A fitted model's guesses for possibly hypothetical materials.

GeLi₂Se₄Tl₂ (Ibam), neutral Va_Li center, Li-rich / ML-DFT-r2SCAN / formation energy: 2.93 eV
C₄Ge₆Ta₅ (P-3), (10-11) surface / ML-r2SCAN+rVV10 / work function: 4.42 eV